Estimates, from a fitted model

For each compound: ML-estimated band gap [eV]; ML-estimated highest phonon frequency ω_max [cm⁻¹]
Cd(SbSe2)2 1.14, 215
AsBrCl 3.00, 359
NaSnAs0.2P0.8 0.89, 315
Sb2S0.01Te2.99 0.25, 168
Bi2Mo2.55W0.45O12 2.89, 982
Zn0.67S0.85Ga0.15P0.33 2.35, 447
KLa3O5 5.04, 567
I2Se 1.52, 223